Approximate values: calculated results with some random noise added.

The approximate DFT-r2SCAN prediction for the E$_{mig}$ for 3D diffusion of La$_{i}$ migration in bixbyite Y$_{2}$O$_{3}$ (Ia$\bar{3}$, no. 206, q = +3) is about 1.86 eV.
With exchange and correlation described by approximate DFT-r2SCAN, the GB segregation energy E$_{seg}$ per defect for the Rh Σ3(112) GB with interstitial O at site 2 is about -0.73 eV.
Based on approximate DFT-r2SCAN, the metastable (0/−) charge transition level above the VBM for N on O's site next to Zr on La's site in hexagonal La2O3 (P-3m1) is estimated at 4.16 eV.
[approximate DFT-HSE06] The E$_{b}$ (positive means attraction) for neutral defects for a silicon–nitrogen defect pair (Si$_{Ga}$–N$_{As}$) in cubic GaAs is about 0.01 eV.
For a system consisting of Te$_{3}$SeO$_{8}$(001) [P$\bar{1}$]/barium bromide (101) [Pnma], the approximate r2SCAN+rVV10 with HSE06 band edges E$_{v}$(Te$_{3}$SeO$_{8}$) - E$_{v}$(BaBr$_{2}$) is -0.10 eV.
For V$_{Ru}$-mediated Al$_{Ru}$ diffusion in hcp Ru (P6$_{3}$/mmc, no. 194), the approximate DFT-r2SCAN E$_{mig}$ for 3D diffusion is 1.59 eV.
The (2+/0) charge transition level above the VBM for a vacancy–aluminum defect pair (V$_{O}$–Al$_{Ga}$) in monoclinic Ga$_{2}$O$_{3}$ (remark: Al_Ga–v_O(+2) has rearranged away from the named sites), according to approximate DFT-HSE06, is about 2.57 eV.
Entry for V$_{Rh}$-mediated Ga$_{Rh}$ diffusion in fcc Rh (Fm$\bar{3}$m, no. 225): approximate DFT-r2SCAN vacancy formation energy (VFE) = 1.9 eV.
Applied to In for Si in plane 2 (site 4, with 1 Ti and 4 Si as neighbours) at a contact of amorphous Ti0.50Si0.50 on Si, sample 15, approximate r2SCAN (Ansatz, on VASP's structure, spin orbit: False) gives the E$_{seg}$ relative to the bulk as -1.0 eV.
In the case of Al on Si's site next to a vacancy of N in Si2N2O (Cmc21) (remark: Al_Si–v_N can rearrange into a lower defect; v_N(0) can rearrange into a lower defect; v_N can rearrange into a lower defect), the E$_{b}$ (positive means attraction) for Fermi energy at mid-gap from approximate DFT-HSE06 is about 1.12 eV.
Going by approximate DFT-HSE06, the metastable (2+/+) charge transition level below the CBM for a nitrogen–fluorine defect pair (N$_{O}$–F$_{O}$) in monoclinic ZrO$_{2}$ should be 3.34 eV.
For the energy of segregation to the interface from within GaP of the F interstitial at the interface between GaP and the Si(001) substrate (2D concentration of 1.69×10¹⁴ atoms per cm²), approximate DFT-HSE06 yields about -0.67 eV.
Checked the approximate DFT-r2SCAN GB segregation energy E$_{seg}$ per defect for a (100) twist grain boundary (Σ = 5) in copper decorated with C in void 1 and S in place of the tight-site atom and got about -0.48 eV.
The approximate DFT-HSE06 functional places the energy of segregation to the interface from within GaSb for the Be-on-Ga substitutional defect at the interface of InAs on (001)-oriented GaSb (2D concentration of 1.33×10¹⁴ atoms per cm²) at -0.05 eV.
For a system consisting of an oxygen–zirconium defect pair (O$_{i}$–Zr$_{Hf}$) in orthorhombic hafnium oxide (HfO$_{2}$) (Pca2$_{1}$, no. 29) (remark: the host may rearrange around Zr_Hf–O_i(+2)), the approximate DFT-r2SCAN metastable (2+/+) charge transition level above the VBM is about 0.16 eV.
Modelling V$_{Si}$-mediated As$_{Si}$ diffusion in 4H-SiC (P6$_{3}$mc, no. 186, q = -2, unpaired electrons: 1) with approximate DFT-HSE06, one finds that the energy of the highest-lying transition state in which the impurity atom moves is about 2.30 eV.
